Estimates from a network trained on simulations for possibly hypothetical materials:

| Crystal | Symmetry | System | Theory | Work function [eV] |
|---|---|---|---|---|
| W₆B₄N₁₃ | P6̄, hexagonal | (112̄0) face | ML-DFT-r2SCAN | 4.88 |
| Pd5Pt4In4 | I4/m | (100) surface | ML-DFT-r2SCAN | 4.48 |
| BiGa2Nb6 | C2/m | (001) surface | ML-r2SCAN+rVV10 | 4.19 |
| In₃P₂ | Pm, monoclinic | (101̄) face | ML-r2SCAN+rVV10 | 4.41 |